Estimates, from a fitted model

# ML-estimated elastic modulus [GPa]; ML-estimated bulk modulus [GPa]; ML-estimated Debye temperature [K]
Ga0.8Pt0.2 = 120 100 284
MnSnAu2 = 49.3 100 141
AgSn = 61 62 187
TaZn6 = 151 110 328
Sc6MgCr7Co2Ge4 = 156 110 417
Ti2F = 170 130 497
Pt6W7 = 421 330 379
ZnZrNi2Sb2 = 128 100 310